The following values are all machine-learning estimates of the named functional's results, rather than calculations or measurements. Some random noise has been added.

If surrogate DFT-r2SCAN is used for an interstitial Nb atom at the interface of silicon (001) with an overlayer of Y<sub>5</sub>Ge<sub>3</sub> (remark: an idealized interface), the resulting interfacial dopant segregation energy is -1.6 eV.
The surrogate DFT-r2SCAN value of the interfacial segregation energy for substitutional Al at the interface of copper on SiGe (110) (remark: an idealized interface) is -0.75 eV.
Applied to a substitutional Bi atom at the interface of silicon (001) with an overlayer of niobium trialuminide (remark: an idealized interface), surrogate DFT-r2SCAN gives the interfacial dopant segregation energy as about -1.0 eV.
At the surrogate DFT-r2SCAN level, the energy of segregation (dopant at the optimal interface site minus dopant in the semiconductor) for the titanium monoboride/silicon (001) interface with a single In atom replacing Si (remark: an idealized interface) is -0.9 eV.
As for the W interstitial at the buried interface of zirconium disilicide-covered silicon (110) (remark: an idealized interface), the segregation energy (final minus initial energy as the dopant leaves the semiconductor interior for the best interface site) with surrogate DFT-r2SCAN comes out at -2.06 eV.
In this work, the dopant segregation energy for the Ta<sub>3</sub>Sn/silicon (110) heterointerface hosting Al on a host lattice site (remark: an idealized interface) at the surrogate DFT-r2SCAN level is -2.17 eV.
With exchange and correlation described by surrogate DFT-r2SCAN, the interface segregation energy (lowest-energy interface site minus semiconductor bulk site) for the Zr_i defect at the interface between chromium and silicon (111) (remark: an idealized interface) is -3.0 eV.
Here the dopant segregation energy for a single As atom replacing Si at the Ta<sub>0.9</sub>Nb<sub>0.1</sub>O<sub>2.5</sub>/silicon (001) interface (remark: an idealized interface; a learned potential made the glass) is given by surrogate DFT-r2SCAN as -1.12 eV.
With surrogate DFT-r2SCAN, the dopant segregation energy (best interface site relative to the semiconductor interior, negative if the interface is preferred) for the Fe_i defect at the plane of contact between antimony and silicon (111) (remark: an idealized interface) is -0.82 eV.
For a system consisting of an interface between hafnium digermanide (C49) and silicon (110) containing interstitial O (remark: an idealized interface), the surrogate DFT-r2SCAN segregation energy (energy change on moving the dopant from inside the semiconductor to its most stable interface site) is -0.8 eV.
The surrogate DFT-r2SCAN data give the interface segregation energy (referenced to the dopant inside the semiconductor, negative if the best interface site attracts it) for substitutional S in the interfacial region of hafnium digermanide/silicon (001) (remark: an idealized interface) as about -2.72 eV.
Next is an interface between tungsten and SiGe (110) containing an extra Mo atom between lattice sites (remark: an idealized interface), where surrogate DFT-r2SCAN puts the dopant segregation energy (positive if the dopant prefers the semiconductor interior to every interface site) at about -2.7 eV.
What does surrogate DFT-r2SCAN give for the segregation energy of a single Sc interstitial at the silicon (110) face beneath a layer of HfGe (remark: an idealized interface)? about -2.65 eV.
With surrogate DFT-r2SCAN, the segregation energy (negative when the best interface site is more stable than a site inside the semiconductor) for an interstitial Mn atom at the interface of silicon (001) with an overlayer of Mo<sub>3</sub>Ga (remark: an idealized interface) is -2.5 eV.
Result for the Ru interstitial at the interface of silicon (110) with an overlayer of TiCu<sub>2</sub>Al (remark: an idealized interface), surrogate DFT-r2SCAN level, dopant segregation energy (positive if the dopant prefers the semiconductor interior to every interface site): about -2.74 eV.
